Predictions of a model fitted to DFT for possibly hypothetical materials (not simulated directly).

Task: estimate the ML-r2SCAN result for Mg2Ir2Si3 (C2/m).
Answer: ε1 at 633 nm 1.8

Task: estimate the ML-r2SCAN result for Ni2IrAu (P4/nmm).
Answer: ε1 at 633 nm -18.8

Q: What does ML-r2SCAN give for SrLaIr2In4 (Amm2)?
A: The ε1 at 633 nm is 1.9.

Q: What does ML-r2SCAN give for ScZrPt (Pnma)?
A: The ε1 at 633 nm is 2.3.

Task: estimate the ML-r2SCAN result for Cu2AgPd2Ga2 (C2/m).
Answer: ε1 at 633 nm -10.9

Q: What does ML-r2SCAN give for Sr2Rh3Sn (R-3m)?
A: The ε1 at 633 nm is -7.0.

Q: What does ML-r2SCAN give for Hf5Ru4Cu (P4/mmm)?
A: The ε1 at 633 nm is 3.9.

Q: What does ML-r2SCAN give for V6IrPt (Pm-3)?
A: The ε1 at 633 nm is -8.7.

Q: What does ML-r2SCAN give for Cr8GeBi3C4 (P-3m1)?
A: The ε1 at 633 nm is 0.9.

Q: What does ML-r2SCAN give for ZnMnCrS4 (I212121)?
A: The ε1 at 633 nm is 6.2.

Q: What does ML-r2SCAN give for V3OB4 (Pmmm)?
A: The ε1 at 633 nm is -0.9.

Q: What does ML-r2SCAN give for ScCu2Ni5 (Pbam)?
A: The ε1 at 633 nm is -7.8.

Q: What does ML-r²SCAN+rVV10 give for CaIn4SnS8 (R3m)?
A: The ε1 at 633 nm is 6.7.

Task: estimate the ML-r2SCAN result for Sb3Cd (Pm-3m).
Answer: ε1 at 633 nm -27.2

Q: What does ML-r2SCAN give for Sc5IrPt4 (P4/mmm)?
A: The ε1 at 633 nm is -7.4.

Task: estimate the ML-r²SCAN+rVV10 result for Sr4SbAs2 (I-42d).
Answer: ε1 at 633 nm 6.2

Task: estimate the ML-r2SCAN result for Mn5MoAl4 (P4/mmm).
Answer: ε1 at 633 nm 1.6

Q: What does ML-r2SCAN give for Ta6CoIrRu5 (I4/m)?
A: The ε1 at 633 nm is 10.6.

Task: estimate the ML-r2SCAN result for Pa2Se (P4/nmm).
Answer: ε1 at 633 nm -5.6

Q: What does ML-r2SCAN give for Ti2Al5 (R-3m)?
A: The ε1 at 633 nm is 2.4.

Q: What does ML-r2SCAN give for Ba3Ge5 (P63/mmc)?
A: The ε1 at 633 nm is 9.2.

Task: estimate the ML-r2SCAN result for Sr6Hf4Rh3Au3N5 (P4/mmm).
Answer: ε1 at 633 nm 1.1

Q: What does ML-r2SCAN give for OAl2 (Pnma)?
A: The ε1 at 633 nm is -2.9.

Task: estimate the ML-r2SCAN result for Sm4Pt3Si (Pmm2).
Answer: ε1 at 633 nm 0.2